Rough figures, taken from calculations and perturbed at random.

The approximate HSE metastable (2+/1+) level relative to the valence band maximum for a substitutional As impurity at the N site complexed with a substitutional F impurity at the N site in α-gallium(III) nitride is about 2.61 eV.
This section concerns a substitutional Sr impurity at the Hf site complexed with an O vacancy in ferroelectric orthorhombic hafnium dioxide, whose metastable (1+/0) level relative to the valence band maximum in approximate PBE0 is 0.76 eV.
Property: metastable (1−/2−) level relative to the valence band maximum; system: N on O's site next to interstitial Li in monoclinic HfO2 (P21/c) (remark: some electrons of N_O–Li_i(-2) may be the host's own); approximate HSE value: about 5.49 eV.
Density functional theory with approximate r²SCAN puts the metastable (6+/5+) level relative to the valence band maximum for a substitutional C impurity at the O site in ordered Hf0.5Zr0.5O2 (Pc, long-range-ordered alloy) (remark: the host may rearrange around C_O(+6); C_O(+6) may not be converged) at about 1.7 eV.
For a vacancy of O next to a vacancy of Y in cubic Y2O3 (Ia-3) (remark: the host may rearrange around v_O–v_Y(+2)), approximate HSE gives the metastable (2+/1+) level relative to the valence band maximum as 1.57 eV.
With the approximate r²SCAN functional, the metastable (1+/0) level relative to the valence band maximum for a H interstitial defect complexed with a N interstitial defect in m-hafnium dioxide (remark: H_i–N_i can rearrange into a lower defect) works out to 0.92 eV.
As for a substitutional Ti impurity at the Hf site complexed with a H interstitial defect in polar orthorhombic hafnium dioxide (Pca2_1) (remark: some electrons of Ti_Hf–H_i(-6) may be the host's own; Ti_Hf–H_i(-6) may not be converged), the metastable (5−/6−) level relative to the valence band maximum with approximate r²SCAN comes out at about 5.39 eV.
Turning to a substitutional Cl impurity at the O site complexed with a substitutional Hf impurity at the Al site in corundum (aluminium oxide) (remark: Cl_O–Hf_Al(0) has rearranged away from the named sites; the host may rearrange around Cl_O–Hf_Al(0)), the approximate PBE0 metastable (0/1−) level relative to the valence band maximum amounts to 8.3 eV.
Based on approximate r²SCAN, the metastable (0/1−) level relative to the valence band maximum for a substitutional Cl impurity at the S site complexed with a Zn vacancy in zinc-blende ZnS is estimated at 0.22 eV.
In approximate r²SCAN, the metastable (1+/0) level relative to the valence band maximum associated with a substitutional C impurity at the O site complexed with a substitutional Sn impurity at the Ga site in β-gallia (C2/m) is 2.03 eV.
Going by approximate HSE, the metastable (2−/3−) level relative to the valence band maximum for a substitutional Ge impurity at the La site in hexagonal lanthanum(III) oxide (P-3m1) should be about 4.51 eV.
As for a sulfur divacancy in zinc-blende ZnS (F-43m), the metastable (0/1−) level relative to the valence band maximum with approximate HSE comes out at 3.02 eV.
If you need the metastable (0/1−) level relative to the valence band maximum for a substitutional Al impurity at the Ga site complexed with an O self-interstitial in β-gallia, approximate r²SCAN gives 1.78 eV.
Result for a substitutional W impurity at the Hf site in ordered Hf0.5Zr0.5O2 (Pc, long-range-ordered alloy) (remark: some electrons of W_Hf(-6) may be the host's own; W_Hf(-6) may not be converged; the host may rearrange around W_Hf(-6)), approximate HSE level, metastable (5−/6−) level relative to the valence band maximum: about 5.07 eV.
Result for Si on La's site next to interstitial O in hexagonal La2O3 (P-3m1), approximate HSE level, metastable (1+/0) level relative to the valence band maximum: 1.84 eV.
If you need the metastable (1−/2−) level relative to the valence band maximum for a substitutional N impurity at the O site complexed with a substitutional W impurity at the Hf site in ordered Hf0.5Zr0.5O2 (Pc, long-range-ordered alloy) (remark: a level of N_O–W_Hf may be missing), approximate HSE gives about 4.8 eV.
The metastable (1−/2−) level relative to the valence band maximum obtained with approximate r²SCAN for a substitutional N impurity at the O site complexed with a substitutional Zr impurity at the La site in hexagonal lanthanum(III) oxide is 3.89 eV.
